# Neural-network predictions for materials that may not exist

With ML-r²SCAN, we obtain for the Al2O3/crystalline Nb3RuN4 interface, with 7 interfacial O atoms per nm² (remark: a learned potential made the glass) an unrelaxed W_sep of 3.22 J/m².
Calculations on the ZrO2/W3Au interface with ML-r²SCAN (remark: a learned potential made the glass) yield an unrelaxed W_sep of 2.00 J/m².
With ML-r²SCAN, we obtain for the HfO2/Ti3Sr interface, with 4.5 interfacial O atoms per nm² (remark: a learned potential made the glass) an unrelaxed W_sep of 3.16 J/m².
Calculations on the HfO2/crystalline Zn3Pd interface with ML-r²SCAN (remark: a learned potential made the glass) yield an unrelaxed W_sep of 0.86 J/m².
With ML-r²SCAN, we obtain for the HfO2/Be3Sc interface, with 7 interfacial O atoms per nm² (remark: a learned potential made the glass) an unrelaxed W_sep of 3.32 J/m².
With ML-r²SCAN, we obtain for the HfO2/crystalline MoTiN2 interface (remark: a learned potential made the glass) an unrelaxed W_sep of 1.99 J/m².
With ML-r²SCAN, we obtain for crystalline Mo3ZrC4 on amorphous HfO2 (remark: a learned potential made the glass) an unrelaxed W_sep of 1.62 J/m².
Calculations on the HfSiO4/Ir interface, with 7 interfacial O atoms per nm² with ML-r²SCAN (remark: a learned potential made the glass) yield an unrelaxed W_sep of 0.85 J/m².
Calculations on largely disordered ZnZr on amorphous Al2O3 with ML-r²SCAN (remark: a learned potential made the glass) yield an unrelaxed W_sep of 3.12 J/m².
With ML-r²SCAN, we obtain for the Al2O3/crystalline Ag3Ti interface, with 2 interfacial O atoms per nm² (remark: a learned potential made the glass) an unrelaxed W_sep of 2.34 J/m².
With ML-r²SCAN, we obtain for crystalline Ta3W on amorphous HfO2 (remark: a learned potential made the glass) an unrelaxed W_sep of 3.42 J/m².
With ML-r²SCAN, we obtain for the HfO2/crystalline V3TaN4 interface (remark: a learned potential made the glass) an unrelaxed W_sep of 1.95 J/m².
With ML-r²SCAN, we obtain for the HfO2/crystalline Ta3Ni interface (remark: a learned potential made the glass) an unrelaxed W_sep of 3.48 J/m².
Calculations on Ni3Tl on amorphous Al2O3 with ML-r²SCAN (remark: a learned potential made the glass) yield an unrelaxed W_sep of 0.50 J/m².
With ML-r²SCAN, we obtain for the HfSiO4/crystalline Mo3WN4 interface (remark: a learned potential made the glass) an unrelaxed W_sep of 1.30 J/m².
Calculations on the ZrO2/MoRu interface with ML-r²SCAN (remark: a learned potential made the glass) yield an unrelaxed W_sep of 2.71 J/m².